Task: estimate the ML-r²SCAN+rVV10 result for In2GeCl6 [R3].
Answer: E_form -1.11 eV atom⁻¹